Q: What does ML-DFT-r2SCAN give for ScSe/3C-SiC(110)?
A: The specific interface energy γ$_i$ is 1.75 J m⁻².

Task: estimate the ML-r²SCAN+rVV10 result for tetragonal CdZn$_2$BeS$_4$ (space group I$\bar{4}$2m).
Answer: directionally averaged lattice thermal conductivity κ$_l$ at 300 K for a monoisotopic composition (Peierls–Boltzmann equation, r2SCAN) 12.0 W/mK

Task: estimate the ML-r²SCAN+rVV10 with HSE06 band edges result for monolayer GaS contacted by Y(10$\bar{1}$0) (remark: this method failed a lab check).
Answer: barrier height Φ$_{Bn}$ 1.68 eV

Task: estimate the ML-r²SCAN+rVV10 result for a (1110) slab of tetragonal CaHg$_4$Te$_5$ (space group I$\bar{4}$m2) (from the bulk band edges).
Answer: VBM depth below vacuum 5.18 eV

Task: estimate the ML-r²SCAN+rVV10 result for Al(111) bonded to CuAl2-structured Ni$_2$B(101) (remark: this method failed a lab check).
Answer: interface separation energy 3.80 J m⁻²

Task: estimate the ML-r²SCAN with hybrid band edges result for amorphous Y0.7Er0.3O1.5 on GaN (remark: a learned potential made the glass; this method failed a lab check; 4f levels left out).
Answer: conduction-edge offset (Y$_{0.7}$Er$_{0.3}$O$_{1.5}$ relative to GaN) 1.32 eV

Q: What does ML-r²SCAN+rVV10 with HSE06 band edges give for Ni(001) bonded to orthorhombic perovskite-structured NaTaO$_3$(001)?
A: The barrier height Φ$_{Bn}$ is 0.38 eV.

Q: What does ML-DFT-HSE06 give for monoclinic Rb₂KYBr₆ (space group #14)?
A: The estimated band gap E$_g$ is 5.83 eV.

Task: estimate the ML-DFT-HSE06 result for a (001) slab of monoclinic CaLaO$_3$ (space group C2/m) (from the bulk band edges).
Answer: VBM depth below vacuum 5.03 eV

Task: estimate the ML-DFT-r2SCAN result for tetragonal HfMgAl$_6$Ni$_{15}$Pd$_9$ (space group P$\bar{4}$m2).
Answer: estimated band gap E$_g$ 0.00 eV

Task: estimate the ML-HSE06 with spin–orbit coupling result for the CdTe/Zn$_{0.0625}$Cd$_{0.8125}$Mg$_{0.125}$Te heterojunction grown on CdSe$_{0.0625}$Te$_{0.9375}$(110) (remark: this method failed a lab check).
Answer: band offset CBM(Zn$_{0.0625}$Cd$_{0.8125}$Mg$_{0.125}$Te) − CBM(CdTe) 0.10 eV

Task: estimate the ML-r²SCAN+rVV10 result for Pt3Sn(111) on BaF2(110) (fluorite structure) (remark: this method failed a lab check).
Answer: interface separation energy 0.48 J m⁻²

Q: What does ML-DFT-HSE06 give for Te on P's site in Sr3P4 (space group Fdd2) (remark: further charges may be stable)?
A: The trap level E$_t$ − E$_v$ (0/−) is 1.03 eV.

Q: What does ML-r²SCAN+rVV10 give for the (010) surface of Nd2Y3Sc3O2 (space group Cmcm)?
A: The vacuum work function is 3.09 eV.

Task: estimate the ML-DFT-r2SCAN result for Mn$_3$Ta deposited on amorphous SiO$_2$ (remark: a learned potential made the glass).
Answer: unrelaxed work of adhesion 1.92 J m⁻²

Task: estimate the ML-r²SCAN+rVV10 result for cubic NbO(100) on a rhombohedral RbLaO$_2$(0001) substrate (remark: this method failed a lab check).
Answer: work of separation per unit area 0.29 J m⁻²

Task: estimate the ML-r²SCAN+rVV10 with HSE06 band edges result for a vacant potassium site in monoclinic KBiSe$_2$ (space group C2/c) (at the defect's most favorable μ limit) (remark: further charges may be stable).
Answer: formation energy with the Fermi level at midgap 0.36 eV

Task: estimate the ML-r²SCAN+rVV10 result for amorphous Se31Ga29Te40 (remark: a learned potential made the glass).
Answer: density 5.10 g/cm^3

Task: estimate the ML-r²SCAN+rVV10 with HSE06 band edges result for P-3m1 Pr2O3(0001) on P63/mmc MoS2(0001) (remark: 4f levels left out).
Answer: band offset VBM(Pr$_2$O$_3$) − VBM(MoS$_2$) -0.98 eV

Q: What does ML-DFT-r2SCAN give for amorphous Fe86B12Ta2 (remark: a learned potential made the glass)?
A: The density is 7.79 g/cm^3.

Task: estimate the ML-r²SCAN+rVV10 and PBEsol+U result for hexagonal Ba$_3$CdTe$_5$ (space group P6$_3$/m).
Answer: ε$_∞$ 8.5

Task: estimate the ML-r²SCAN+rVV10 result for Cc Cu2GeSe3(010) on P4/nmm LaOF(001) (remark: this method failed a lab check).
Answer: work of separation per unit area 0.99 J m⁻²

Task: estimate the ML-r²SCAN with HSE06 band edges result for substitutional magnesium on the gallium site in orthorhombic BaGaF$_5$ (space group P2$_1$2$_1$2$_1$) (remark: further charges may be stable).
Answer: trap level E$_t$ − E$_v$ (0/−) 3.07 eV

Task: estimate the ML-r²SCAN+rVV10 result for orthorhombic Ti$_2$PS$_{10}$ (space group P2$_1$2$_1$2).
Answer: conduction-band effective mass 2.60 m_0